Estimates for ideal, clean interfaces

We ran ML-predicted r2SCAN+rVV10 on ThNi2(0001) (P6/mmm) on a BeSe(110) (F-43m) substrate (remark: this method failed a lab check: work of separation) and found that its interface separation energy is 1.86 J/m^2. We ran ML-predicted r2SCAN+rVV10 on BaMoO3(111) (Pm-3m) on a NaCl(110) (Fm-3m) substrate (remark: this method failed a lab check: work of separation) and found that its interface separation energy is 0.79 J/m^2.